Machine-learning estimates

When the praseodymium molybdenum nitride PrMoN3 (R3c, rhombohedral) is calculated with ML-HSE06 hybrid DFT (remark: 4f moments left out), the magnetic moment per atom is 0.000 μ_B/atom.
When the Nd-Fe-Hf compound NdFe4Hf8 (I4/mmm, tetragonal) is calculated with ML-r2SCAN meta-GGA, the C66 is 43.7 GPa.
When Cs3Li3Nb4Cd3O16 (P21, monoclinic) is calculated with ML-r2SCAN meta-GGA, the Eg (r2SCAN, no SOC) is 3.59 eV.
When the cesium bismuth sulfide Cs3Bi11S18 (C2/m, monoclinic) (300 K) is calculated with ML-r2SCAN meta-GGA, the lattice thermal conductivity at a crystallite size of 100 nm is 0.55 W/(m·K).